Neural-network predictions for materials that may not exist (not first-principles results):

ML-DFT-r2SCAN run on CdZnMg₄Te₃Se₃ in Pc finished: electronic permittivity by r2SCAN = 5.27